Learned estimates of DFT results for materials that may not exist (not calculations)

| Formula | Space group | System | Theory | Remark | Result |
|---|---|---|---|---|---|
| Ni₃P(110) [I-4]/Bi₂Te₃(0001) [R-3m] junction | - | - | ML-r2SCAN+rVV10 | this method failed a lab check | interfacial work of separation 0.87 J m⁻² |
| Al(100) [Fm-3m]/Bi₄Te₃(10-14) [R-3m] stack | - | - | ML-r2SCAN+rVV10 with HSE06 band edges | this method failed a lab check | electron barrier height 0.02 eV |
| RbSSiTe₂Tl | C2/m | - | ML-r2SCAN+rVV10 | - | electron effective mass m* 0.82 mₑ |
| zinc metagermanate | R-3 | (0001) face | ML-r2SCAN | - | surface energy per unit area 0.64 J m⁻² |